Estimates, from a fitted model

Columns: ML-estimated elastic constant C12 [GPa]; ML-estimated Debye temperature θ_D [K]; ML-estimated volume per atom [Å³ per atom]; ML-estimated formation enthalpy [eV/at.]; ML-estimated incompressibility [gigapascals]
InAl(BO3)2 (R-3) is 130, 700, 9.08, -2.72, 180
Cs0.3K0.7H is 4.97, 222, 25.9, -0.30, 12
Ta3Ge is 133, 257, 17.09, -0.24, 200
LuGe2 is 57, 284, 19.60, -0.62, 90
CoAu is 137, 249, 14.13, 0.10, 170
Pb3MnTa2O9 is 84, 307, 13.72, -2.25, 110
CrAlCu2 is 105, 358, 13.09, -0.11, 120
Mn3Ga2(SiO4)3 is 115, 633, 10.16, -2.65, 170
Cs2AgBiF6 is 34.8, 201, 20.3, -2.38, 44
Ge3P is 37.7, 320, 21.2, -0.05, 53
H0.99Se0.01 is 0.51, 128, 13.00, 0.06, 0.9
Cd2InMg6 is 31.0, 259, 21.9, -0.11, 42
LiYbCl4 is 11.7, 220, 23.4, -2.41, 29
Zn3Al2(SiO4)3 is 124, 675, 9.52, -2.88, 180
Fe0.87Mn0.13 is 105, 441, 12.06, 0.00, 140
cubic cesium tantalate is 93, 393, 14.41, -2.83, 150